Learned estimates of DFT results for possibly hypothetical materials

With ML-r2SCAN meta-GGA, we obtain for NaCoIO6 (P312) (remark: without LO-TO splitting) a highest zone-center phonon of 709 cm⁻¹.
With ML-HSEsol, we obtain for TlPbCl3 (thallium lead trichloride) (Cmcm) (remark: without LO-TO splitting) a highest zone-center phonon of 210 cm⁻¹.